Machine-learning estimates for real and hypothetical materials (not simulated directly):

Y2Zr6GaTe3N6 [No. 129]
functional: ML-r²SCAN
plasma energy in r2SCAN: 3.24 eV